Estimates for ideal, clean interfaces

Crystal & Functional & Remark & Work of separation [J/m²] \\
\hline
I4/mmm NbGa3(101) on Imm2 Cu2GeTe3(101) & ML-predicted r2SCAN+rVV10 & - & 1.59 \\
P4/mmm NbIr(100) on Pnma BaCu2Se2(001) & ML-predicted r2SCAN+rVV10 & this method failed a lab check: work of separation & 3.27 \\
TaO$_{2}$ (100) with a LaPb$_{3}$ (110) overlayer & ML-predicted r2SCAN+rVV10 & - & 0.99 \\
P4/nmm AgLaOS(102) on I41/a BaMoO4(001) & ML-predicted r2SCAN+rVV10 & - & 0.71 \\
P63/mcm Ta5N6(0001) on P63/mmc BN(0001) & ML-predicted r2SCAN+rVV10 & this method failed a lab check: work of separation & 1.05 \\
Ge$_{2}$ON$_{2}$ (110) with an Ir (111) overlayer & ML-predicted r2SCAN+rVV10 & this method failed a lab check: work of separation & 2.17 \\
PtGe$_{2}$ (110) with a BaNb$_{7}$O$_{9}$ (001) overlayer & ML-predicted r2SCAN+rVV10 & - & 0.97 \\
SrNb$_{4}$O$_{6}$ (001) with an YMg (100) overlayer & ML-predicted r2SCAN+rVV10 & - & 2.14 \\
P21/c Ba2TiO4(10-1) on F-43m InAs(110) & ML-predicted r2SCAN+rVV10 & - & 1.01 \\
Ba (110)/LaAlO$_{3}$ (10−14) interface & ML-predicted r2SCAN+rVV10 & this method failed a lab check: a work of adhesion's change between two substrates & 0.98 \\
Ti (0001)/Pd-terminated PdCoO$_{2}$ (0001) interface & ML-predicted r2SCAN+rVV10 & this method has passed no lab check, and failed one on pairs that react & 6.63 \\
Ag (001)/polar orthorhombic hafnia-structured ZrO$_{2}$ (210) interface & ML-predicted r2SCAN+rVV10 & this method failed a lab check: a work of adhesion's change between two substrates & 0.85 \\
P213 PdGa(110) on I4/mcm Mo5Si3(110) & ML-predicted r2SCAN+rVV10 & - & 3.61 \\
IrSb$_{3}$ (110) with a HgCdTe$_{2}$ (100) [zincblende (110)] overlayer & ML-predicted r2SCAN+rVV10 & - & 1 \\
IrO$_{2}$ (101) with a Ti (10-11) overlayer & ML-predicted r2SCAN+rVV10 & - & 6.7 \\
Mo$_{2}$N (100) with an Au (100) overlayer & ML-predicted r2SCAN+rVV10 & - & 3.07 \\
Pmmn Ag3Sn(100) on P21/m Pt6Si5(001) & ML-predicted r2SCAN+rVV10 & - & 2.42 \\
AlP (100) with a CoPt (001) overlayer & ML-predicted r2SCAN+rVV10 & this method failed a lab check: work of separation & 3.65 \\
Ag$_{3}$Sn (100) with a PtSi (100) overlayer & ML-predicted r2SCAN+rVV10 & - & 2.11 \\
CdF$_{2}$ (110) with a MgPd (110) overlayer & ML-predicted r2SCAN+rVV10 & this method failed a lab check: work of separation & 1.82 \\
P63/mmc Cd(0001) on Pnma GdAlO3(110) & ML-predicted r2SCAN+rVV10 & this method failed a lab check: work of separation & 0.46 \\
InSb (100) with a TaN (10-10) [P-6m2] overlayer & ML-predicted r2SCAN+rVV10 & this method failed a lab check: work of separation & 0.64 \\
FeAl$_{6}$ (100) with a Sc$_{3}$InN (110) overlayer & ML-predicted r2SCAN+rVV10 & - & 2.31 \\
La (111)/RuB$_{2}$ (110) interface & ML-predicted r2SCAN+rVV10 & this method has passed no lab check, and failed one on pairs that react & 3.06 \\
Pm (0001) with a tetragonal YSi$_{2}$ (103) overlayer & ML-predicted r2SCAN+rVV10 & - & 2.31 \\
Ta$_{4}$N$_{5}$ (001) with a Nb$_{3}$S$_{4}$ (10-10) overlayer & ML-predicted r2SCAN+rVV10 & - & 2.06 \\
CaSe (100) with a ThTe (110) overlayer & ML-predicted r2SCAN+rVV10 & this method failed a lab check: work of separation & 0.64 \\
NbB (010) with a NiSb (10-10) overlayer & ML-predicted r2SCAN+rVV10 & - & 2.92 \\
P2/c InTaO4(010) on F-43m BAs(110) & ML-predicted r2SCAN+rVV10 & - & 1.55 \\
SrZnF$_{4}$ (001) with a SmSI (0001) overlayer & ML-predicted r2SCAN+rVV10 & - & 0.28 \\
ZnGa$_{2}$O$_{4}$ (100) with a TbMg (100) overlayer & ML-predicted r2SCAN+rVV10 & this method failed a lab check: work of separation & 3.96 \\
Bi$_{2}$Te$_{3}$ (0001) with a Li$_{3}$N (10-10) overlayer & ML-predicted r2SCAN+rVV10 & - & 0.57 \\